Estimates for ideal, clean interfaces

Formula & Functional & Interface separation energy [J/m2] \\
\hline
Mo (110) (Im$\bar{3}$m)/PtSi (011) (Pnma) interface & estimated r2SCAN+rVV10 & 3.7 \\